At the ML-r2SCAN level, AuSb2/AlN (000-1) shows an interface energy of 1.97 J/m². At the ML-r2SCAN level, VPt/α-Ga2O3 (11-20) shows an interface energy of -0.89 J/m². At the ML-r2SCAN level, ReSi on AlGaAs2(110) shows an interface energy of 1.63 J/m². According to ML-r2SCAN, PtGe2 on Si(111), with segregated Bi has an interface energy of 0.66 J/m². According to ML-r2SCAN, TiCr2/CdSe (10-10) has an interface energy of 0.36 J/m². According to ML-r2SCAN, NiBi2 on 6H-SiC(0001) has an interface energy of 1.13 J/m². According to ML-r2SCAN, HfRh3/CdTe (001) has an interface energy of 0.71 J/m². At the ML-r2SCAN level, La4Sb3/Si (110) shows an interface energy of 0.46 J/m². At the ML-r2SCAN level, YNi3/Ga2AsP (001) shows an interface energy of -0.51 J/m². At the ML-r2SCAN level, LaSi/6H-SiC (0001) shows an interface energy of 1.82 J/m². According to ML-r2SCAN, NiP3/GaP (001) has an interface energy of 0.87 J/m². At the ML-r2SCAN level, La3Sn7 on 4H-SiC(0001) shows an interface energy of 1.52 J/m². At the ML-r2SCAN level, VRh3/BAs (110) shows an interface energy of 0.96 J/m². At the ML-r2SCAN level, Ni3B/Si (001) shows an interface energy of 0.10 J/m². According to ML-r2SCAN, Ta5B6/Si (001) has an interface energy of 1.75 J/m². At the ML-r2SCAN level, ZrPt3/SiGe (110) shows an interface energy of 0.48 J/m².